Output of a DFT surrogate for real and hypothetical materials (not first-principles results)

Crystal  Theory  Remark  Modulus of elasticity in tension [GPa]
Zr0.74Fe0.14Ta0.06W0.06 metallic glass  ML-r2SCAN  a learned potential made the glass; the modulus is about 15% above a fully relaxed glass's  70
a-Si0.47Sr0.45B0.08O1.51  ML-r²SCAN+rVV10  a learned potential made the glass  59